ML estimates (not calculations).

## Ba5Pd6 in Cmmm
ML-r²SCAN results
crystal density: 6.82 g cm⁻³

## Sc2Zn3HAu3 in P-42m
ML-r²SCAN results
crystal density: 10.3 g cm⁻³